Estimates from a network trained on simulations for materials that may not exist.

ordered Ge0.25Si0.75 [P-4m2, #115], Ba interstitial defect
functional: an ML model of the study of a defect (r²SCAN, against HSE06's band edges)
remark: further charges may be stable
defect's formation energy in mid-gap, under the growth that favours it: 5.45 eV

P4/nmm AcOBr(001) on C2/c Nb2O5(111)
functional: ML-r²SCAN+rVV10 with HSE06 band edges
valence offset (film less substrate): 0.63 eV

Au2B [Pnnm, #58], (021)-oriented surface
functional: ML-r2SCAN
work function: 5.16 eV

MgSi2 [P43212, #96], Ga incorporated on the Si sublattice
functional: ML-DD-RSH-CAM
remark: further charges may be stable
transition level above valence band (0/-1): 0.33 eV